Estimated by a model fitted to DFT

Within ML-predicted HSE06, the La_Hf-Se_O complex in polar orthorhombic HfO2 is found to have a binding energy of the pair in charge state -2 of 0.29 eV.
Te on C's site next to interstitial N in 4H-SiC (P63mc) was studied in ML-predicted HSE06, where its binding energy at E_F = the conduction band's bottom equals 0.42 eV.
A single K atom replacing Si immediately neighbouring an interstitial Cr atom in α-quartz SiO2 was studied in ML-HSE06, where its complex binding energy with E_F at mid-gap equals 3.76 eV.
Within ML-estimated HSE06, B in place of one In atom paired with Cd on the In site in zinc-blende InP (F-43m) is found to have a binding energy (positive if they attract) (B_In(0) + Cd_In(-1) → B_In–Cd_In(-1)) of 0.04 eV.